Estimates for ideal, clean interfaces

ML-r²SCAN+rVV10 predicts that Sc(0001) on Ga-ended Ti2GaC(0001) (211 MAX structure) (remark: this method has passed no lab check, and failed one on pairs that react) has a W_sep of 3.41 J m-2.

ML-r²SCAN+rVV10 predicts that NiSb(10-10)/Pt(110) has a W_sep of 3.24 J m-2.

ML-r²SCAN+rVV10 predicts that CsBr(110)/MgGeAs2(001) has a W_sep of 0.31 J m-2.

ML-r²SCAN+rVV10 gives Pnma YScO3(110) on P42/mnm ZnF2(101) a W_sep of 1.81 J m-2.

ML-r²SCAN+rVV10 gives CuPd(110) bonded to YF3(010) (β-YF3 type) (remark: this method failed a lab check: a work of adhesion's change between two substrates) a W_sep of 0.46 J m-2.

ML-r²SCAN+rVV10 gives Pd3S(001)/RhSi(110) a W_sep of 2.73 J m-2.

ML-r²SCAN+rVV10 predicts that SrSe(100)/ZnAl2S4(100) has a W_sep of 0.35 J m-2.

ML-r²SCAN+rVV10 gives CoGa3(111)/BaMg2P2(0001) (remark: this method failed a lab check: work of separation) a W_sep of 1.22 J m-2.

ML-r²SCAN+rVV10 gives TaIr3(100)/SrPd5(0001) a W_sep of 5.49 J m-2.

ML-r²SCAN+rVV10 gives LuPd(111)/Rh(111) a W_sep of 3.92 J m-2.

ML-r²SCAN+rVV10 gives YNiBi(110)/BaPdS2(110) a W_sep of 1.4 J m-2.

ML-r²SCAN+rVV10 gives Fm-3m Pd(110) on P63/mmc Ti2AlN(10-10) a W_sep of 3.66 J m-2.

ML-r²SCAN+rVV10 gives NbAu2(10-10)/CaGe2O5(010) (remark: this method failed a lab check: work of separation) a W_sep of 2.36 J m-2.

ML-r²SCAN+rVV10 predicts that MoP(0001)/LiI(110) (remark: this method failed a lab check: work of separation) has a W_sep of 0.99 J m-2.

ML-r²SCAN+rVV10 predicts that La(001) bonded to Sr-ended SrZrO3(101) (orthorhombic perovskite type) (remark: this method failed a lab check: a work of adhesion's change between two substrates) has a W_sep of 1.04 J m-2.

ML-r²SCAN+rVV10 predicts that SrMg(110)/Mo2N(001) has a W_sep of 2.09 J m-2.